These calculated values have been blurred a little, so none is exact

| Crystal | Space group | Case | Functional | Remark | Result |
|---|---|---|---|---|---|
| monoclinic hafnia | P21/c | Sn_Hf-Sn_Hf associate | approximate HSE06 | some electrons of Sn_Hf–Sn_Hf(-4) may be the host's own; the host may rearrange around Sn_Hf–Sn_Hf(-4) | transition level below conduction band (-2/-4) 1.09 eV |
| 4H-silicon carbide | - | P_Si-Cl_C associate | approximate HSE06 | - | transition level below conduction band (+1/0) 0.86 eV |